Surrogate-model predictions

polar orthorhombic HfO2 (space group Pca21), Cu on Hf's site next to Y on Hf's site; ML-predicted HSE06 (remark: shallow levels aren't counted); location of ε(0/-1) above the valence band edge: 0.97 eV
3C-SiC, vacancy on the Si site beside a F_Si substitution; estimated HSE06; complex binding energy with E_F at the valence band's top: 1.37 eV